Estimates, from a fitted model

Columns: ML-estimated band gap [eV]; ML-estimated Debye temperature [K]; ML-estimated thermal conductivity [W/(cm K)]
TmNaTl2Cl6: 4.4 157 0.0049
CaCs2S2: 3.9 174 0.010
AlZn0.97Co0.03H4O2F5: 6.1 445 0.021
Al2MgSe4: 3.5 265 0.025
BiI0.28Cl0.72O: 2.2 179 0.009
NiC2(ON)2: 3.4 385 0.056
Cu1.001Ga4.386Se8.563O0.05: 1.7 240 0.022
WCd3N4: 1.9 304 0.079
Cl2K4O: 3.3 243 0.014
CaSnF6: 7.4 259 0.040
NaNd2GeS4: 2.1 279 0.011
FeP2N0.75Cl0.25O7: 2.6 414 0.031
VLaTe4: 0.19 171 0.021
Lu0.67Tb0.33VO4: 3.6 407 0.064
WTiLi2O6: 3.5 510 0.031
NaIn0.25Ga0.75O2: 4.1 429 0.049